Estimated by a model fitted to DFT

Calculations on a tetragonal Hf2Si(211)/rhombohedral Bi(01-12) junction with surrogate r2SCAN+rVV10 yield a work of separation of 1.9 J/m^2.
Calculations on a MoSi2-type TaNi2(110)/hexagonal CdSe(11-20) junction with surrogate r2SCAN+rVV10 (remark: this method failed a lab check: work of separation) yield a work of separation of 1.8 J/m^2.
With surrogate r2SCAN+rVV10, we obtain for a tetragonal Zr5Te4(110)/rhombohedral KLuS2(10-11) junction (remark: this method failed a lab check: work of separation) a work of separation of 0.6 J/m^2.
With surrogate r2SCAN+rVV10, we obtain for a hexagonal Ta4AlC3(0001)/α2-Ti3Al(20-21) junction a work of separation of 4.7 J/m^2.
Calculations on Pd(001) on Mo2B(101) (CuAl2 structure) with surrogate r2SCAN+rVV10 (remark: this method has passed no lab check, and failed one on pairs that react) yield a work of separation of 4.8 J/m^2.
With surrogate r2SCAN+rVV10, we obtain for a cubic TiW(110) [bcc (110)]/cubic VN(100) junction a work of separation of 3.7 J/m^2.
With surrogate r2SCAN+rVV10, we obtain for a tetragonal Mn2Au(001)/cubic NbN(100) junction a work of separation of 2.4 J/m^2.
Calculations on a tetragonal Mo5Si3(110)/tetragonal Nb4O5(100) junction with surrogate r2SCAN+rVV10 yield a work of separation of 4 J/m^2.
With surrogate r2SCAN+rVV10, we obtain for a cubic TmAu(100)/tetragonal Ti4O5(100) junction a work of separation of 2.7 J/m^2.
Calculations on Cu(001)/TiSi2(001) (C49 type) with surrogate r2SCAN+rVV10 (remark: this method has passed no lab check, and failed one on pairs that react) yield a work of separation of 3 J/m^2.
Calculations on a cubic GeTe(100)/tetragonal Ca4Sb2O(001) junction with surrogate r2SCAN+rVV10 yield a work of separation of 0.7 J/m^2.
With surrogate r2SCAN+rVV10, we obtain for an orthorhombic Pd2B(110)/perovskite KMgH3(110) junction (remark: this method failed a lab check: work of separation) a work of separation of 1.4 J/m^2.
With surrogate r2SCAN+rVV10, we obtain for I41/amd MoB(001) on C2/m TaAs2(20-1) a work of separation of 2.3 J/m^2.
With surrogate r2SCAN+rVV10, we obtain for a cubic PdCu3(110)/orthorhombic Ag3Sn(100) junction a work of separation of 2.6 J/m^2.
Calculations on a tetragonal CdSnAs2(100)/PbFCl-type BaHCl(001) junction with surrogate r2SCAN+rVV10 yield a work of separation of 0.3 J/m^2.
With surrogate r2SCAN+rVV10, we obtain for an orthorhombic Mo2C(101)/cubic FeRh(110) junction a work of separation of 4 J/m^2.
With surrogate r2SCAN+rVV10, we obtain for an orthorhombic GeAsSe(001)/cubic PbSe(100) junction a work of separation of 0.3 J/m^2.
Calculations on a tetragonal Nb4O5(100)/orthorhombic Ru5Si3(010) junction with surrogate r2SCAN+rVV10 yield a work of separation of 3.8 J/m^2.
Calculations on Fm-3m HfN(100) on Pna21 ZnSiN2(100) with surrogate r2SCAN+rVV10 (remark: this method failed a lab check: work of separation) yield a work of separation of 2.4 J/m^2.
Calculations on a bcc Cs(100)/hexagonal Ti2AlC(0001) junction with surrogate r2SCAN+rVV10 yield a work of separation of 0.5 J/m^2.
Calculations on a tetragonal CoSn2(110)/olivine-type BeAl2O4(100) junction with surrogate r2SCAN+rVV10 (remark: this method failed a lab check: work of separation) yield a work of separation of 1.5 J/m^2.
With surrogate r2SCAN+rVV10, we obtain for a tetragonal W5Si3(101)/cubic LiI(111) junction (remark: this method failed a lab check: work of separation) a work of separation of 0.8 J/m^2.
With surrogate r2SCAN+rVV10, we obtain for a hexagonal WN(10-12)/bcc Mo(110) junction a work of separation of 5.2 J/m^2.
Calculations on a tetragonal Cr5B3(101)/C15 YRh2(110) junction with surrogate r2SCAN+rVV10 yield a work of separation of 4.8 J/m^2.